Estimates, from a fitted model

# ML-estimated mean atomic volume [Å³]; ML-estimated bulk modulus B [GPa]; ML-estimated formation enthalpy per atom [eV/atom]; ML-estimated microhardness [HV]
Li3Rh2Si3 (space group P42/nnm, tetragonal): 13.35 100 -0.63 585
ZnCu2F6: 11.53 69 -2.1 340
B4SeBr4: 24.3 10 -0.35 150
GdY3V7HO24: 13.13 110 -2.9 546
Ti4Ge6PbO7: 14.92 100 -1.8 597
LaSiAu2: 21.0 100 -0.73 370
Tb2Co12P7: 12.26 180 -0.8 900
Zr2Ru21Si6: 13.88 260 -0.37 1000
RbPd2F5: 15.90 45 -1.9 300
Nb2As5: 18.14 130 -0.51 760
YbCoLa5S10: 23.3 65 -2.2 340
Cs2HgH2SBr4: 30.4 12 -1.1 48
Li0.88Nb3O0.3N3.7: 10.40 250 -1.3 1900
BaGaSi4N5O3: 12.69 130 -1.9 1400
La3HSiO7 (space group P63, hexagonal): 14.08 110 -3.4 757
K3Ta2SbS11: 25.5 20 -0.9 130
PdPt2Au: 15.26 230 0.00 140
SrV2CO7: 12.82 48 -2.5 480
KSn4V3O12: 13.47 100 -2.2 1000
Ga2CuF8: 12.00 42 -2.6 420
KTiP2H2S9: 21.8 16 -0.71 160
PrB2Hg3: 17.85 90 -0.23 350
Ca2BP2Cl: 22.5 43 -1.3 380
In10Sr6S21: 24.9 46 -1.3 190